Estimates for ideal, clean interfaces

| Crystal | Method | Remark | Result |
|---|---|---|---|
| P63/mmc Ho(0001) on P-3m1 Mg3Nb6O11(0001) | ML-predicted r2SCAN+rVV10 | this method failed a lab check: work of separation | ideal work of separation (W_sep) 2.6 J/m2 |
| P21/m TaSe3(001) on I4/mcm Nb5Si3(100) | ML-predicted r2SCAN+rVV10 | - | ideal work of separation (W_sep) 2.37 J/m2 |
| dizirconium silicide (211) (I4/mcm) on a tungsten(110) (Im-3m) substrate | ML-predicted r2SCAN+rVV10 | - | ideal work of separation (W_sep) 4.9 J/m2 |
| Cmcm Nb2B3(010) on Pnma Ni2Si(100) | ML-predicted r2SCAN+rVV10 | - | ideal work of separation (W_sep) 4.88 J/m2 |
| V3Sb(111) (Pm-3n) on a diplatinum silicide (101) (I4/mmm) substrate | ML-predicted r2SCAN+rVV10 | - | ideal work of separation (W_sep) 4.1 J/m2 |
| cobalt disilicide (111) (Fm-3m) on a ThRh3(111) (Pm-3m) substrate | ML-predicted r2SCAN+rVV10 | - | ideal work of separation (W_sep) 3.73 J/m2 |
| cerium(001) on boron nitride (110) (zinc blende structure) | ML-predicted r2SCAN+rVV10 | this method failed its lab check | separation work 1.86 J/m2 |
| Ag2BaS2(0001) (P-3m1) on a lanthanum oxide (01-11) (P-3m1) substrate | ML-predicted r2SCAN+rVV10 | - | ideal work of separation (W_sep) 0.78 J/m2 |
| PdCoO2(01-12) (R-3m) on a nickel subsulfide (01-12) (R32) substrate | ML-predicted r2SCAN+rVV10 | - | ideal work of separation (W_sep) 1.95 J/m2 |
| thorium(110) (Fm-3m) on an Ir3Ge7(110) (Im-3m) substrate | ML-predicted r2SCAN+rVV10 | - | ideal work of separation (W_sep) 3.22 J/m2 |
| Nb3S4(10-10) (P63/m) on an InGaP2(100) (P-4m2) [zincblende (110)] substrate | ML-predicted r2SCAN+rVV10 | this method failed a lab check: work of separation | ideal work of separation (W_sep) 1.23 J/m2 |
| Y3Ge4(001) (Cmcm) on a PtIn2(111) (Fm-3m) substrate | ML-predicted r2SCAN+rVV10 | - | ideal work of separation (W_sep) 1.69 J/m2 |